calcium cerium hafnium nitride (Ca3Ce2HfN6) (C2/m)
functional: ML-r²SCAN
m_h*: 1.28 mₑ

CoH8O4S6 (C2/c), neutral hydrogen monovacancy (V_H), H-rich regime
functional: ML-r2SCAN+rVV10
formation energy: 1.42 eV

Ba4Mg3Ag (P4/mmm), (102) surface
functional: ML-r²SCAN
E_surf: 0.46 J/m2

Nb3O24P6Rh (R3)
functional: ML-r²SCAN
m_h*: 21.6 mₑ

Ti6MoCo5 (Immm)
functional: ML-r²SCAN
compression modulus: 164 GPa

O6SeSr3 (R-3)
functional: ML-r²SCAN
m_h*: 4.9 mₑ

Sr3Nd2S3O14F2 (P21/c), (100) surface, from the bulk band edges
functional: ML-HSE
remark: 4f levels left out
IP: 7.80 eV

(001) AsNdOV surface (P4/nmm)
functional: ML-r2SCAN+rVV10
E_surf: 1.44 J/m2

(001) BiIO3Zr surface (C2/m)
functional: ML-r2SCAN+rVV10
E_surf: 0.19 J/m2

MgMnO3 (R-3)
functional: ML-DD-RSH-CAM with spin-orbit coupling
estimated energy gap: 4.98 eV

Mg(0001)/single-layer GaS
functional: ML-r2SCAN+rVV10 with HSE06 band edges
remark: this method failed a lab check
electron barrier height: 0.44 eV

I in the Rh matrix (T = 450 K)
functional: ML-r²SCAN
GB segregation free energy: -1.35 eV

AgHg2InTe4 (I-42m), Te vacancy, in the growth that favours it most
functional: ML-r2SCAN+rVV10 with HSE06 band edges
remark: further charges may be stable
midgap formation energy: 1.43 eV

Al0.125Ga0.875As0.625Sb0.375/InP interface, (110) orientation, at the in-plane lattice constant of InP
functional: ML-HSE06 with spin–orbit coupling
remark: this method failed a lab check
conduction band offset of the second layer with respect to the first layer: -0.12 eV

Na8O18Si6Sn (R-3m)
functional: ML-HSE
electronic contribution to the dielectric constant: 2.49

amorphous La38Al36Y26 oxynitride with 46% N
functional: ML-r²SCAN
remark: a learned potential made the glass
dielectric constant κ (static): 20.8